ML-HSE gives N on the O site in Na3AgO2 in Ibam (remark: further charges may be stable) an acceptor ionization energy (0/-) of 1.58 eV.
an ML model of the study of adsorption in HSE06+D4 (starting from r²SCAN+rVV10's structures) predicts that the (11-20) Al2Fe3Ni4S8 surface in R3m has an energy change on sulfur adsorption using the HSE06 hybrid functional with Grimme's D4 dispersion of -0.71 eV.
ML-r²SCAN+rVV10 with HSE06 band edges gives I4/m Ti5Se4(100) on P-6m2 InSe(0001) (remark: this method failed a lab check) a Schottky barrier height for electrons of -0.28 eV.
ML-r²SCAN+rVV10 gives amorphous Zn43S35Si22 oxide (remark: a learned potential made the glass) a density (d) of 3.47 g cm⁻³.
ML-r²SCAN gives a neutral missing Cu atom in CuSbTe in Pmn2_1 (Cu-rich limit) an E_f of 0.11 eV.
ML-r²SCAN predicts that HfSrPt in P-62m has a G of 25.2 GPa.
ML-r²SCAN gives Sc3Nb2WC6 in C2/m an incompressibility of 251 GPa.
ML-r²SCAN+rVV10 predicts that bilayer ZrTeSe (remark: this method failed a lab check) has an energy per unit area required to separate the layers of 0.295 J/m^2.
ML-r²SCAN+U predicts that CsCoTaO2F4 in C2 has a formation energy of -3.00 eV per atom.
ML-r²SCAN with HSE06 band edges predicts that CuS2 on diamond(001) (remark: this method failed a lab check) has a Schottky barrier height for electrons of 3.81 eV.
ML-r²SCAN+U gives the (10-12) LiCaAsO4 surface in P31c a surface energy γ of 0.86 J/m^2.
ML-r²SCAN+rVV10 predicts that amorphous Al64B21Ca12Si3 oxide (remark: a learned potential made the glass) has an E_form of -3.10 eV per atom.
ML-r²SCAN predicts that Fe3Si on CdS(10-10) has an interfacial energy γ of 1.87 J/m^2.
ML-r²SCAN gives a dilute Ir solute in Ti in P63/mmc a solution energy referenced to the solute's elemental chemical potential of -1.36 eV.
ML-r²SCAN predicts that AgLaCr2O8·2H2O in P-1 has a formation energy of -1.77 eV per atom.
ML-r²SCAN+rVV10 predicts that CuCdGe3As5 in P1 has a G of 37.3 GPa.
ML-r²SCAN gives Re in Cu at 850 K a grain-boundary segregation free energy ΔG_seg of -0.26 eV.
ML-HSE06 with spin–orbit coupling predicts that In0.1875Ga0.8125As0.25Sb0.75/ZnSeTe (12.5% Te) on a (001) In0.5Al0.5P substrate (remark: this method failed a lab check) has a hole barrier from In0.1875Ga0.8125As0.25Sb0.75 into ZnSe0.875Te0.125 of 1.63 eV.
ML-HSE predicts that Ba3SrMg4Cl16 in Cm has a high-frequency dielectric constant ε_∞ of 2.76.
ML-r²SCAN gives KBaScSiO5 in P6_3/mmc a predicted band gap of 3.77 eV.
ML-PBEsol with spin–orbit coupling gives InMo in Cmcm an electron-phonon resistivity at 300 K of 37.7 μΩ cm.
ML-r²SCAN+rVV10 gives Zr(CO3)(OH)2 in R3m a m_h of 2.65 m_0.
ML-r²SCAN gives an isolated Mn solute atom in yttrium in Pm-3n a solution energy referenced to the solute's elemental chemical potential of 0.46 eV.
ML-HSE gives Na3Gd3Ti3Ag4O14 in P6_3 a formation energy of -2.37 eV per atom.